Crystal  Space group  System  Method  Remark  Result
amorphous Y61Zr18Si15Ti6 oxide  -  -  ML-DFT (r2SCAN)  a learned potential made the glass  static dielectric constant 18
zinc-blende InBi  -  migration of the In interstitial, ion charge: 3, path: the easiest  ML-r²SCAN+rVV10 on a learned potential's paths  -  migration barrier 0.4 eV
triclinic C14H26MnO20S2  P-1, No. 2  -  ML-hybrid DFT (HSE06)  -  estimated band gap 3.2 eV
bilayer CoPS3  -  -  ML-r²SCAN+rVV10  this method failed a lab check  work of separation 0.29 J/m²